Machine-learning estimates, not calculations

[ML-predicted r²SCAN+rVV10] Pnma YScO3 (001) covered by Cmce P (010): interfacial work of separation = 0.5 J m⁻²
[ML-predicted r²SCAN+rVV10] R-3m RbTbS2 (10-14) covered by Fd-3m HfMo2 (111) (remark: this method failed a lab check: work of separation): interfacial work of separation = 1.79 J m⁻²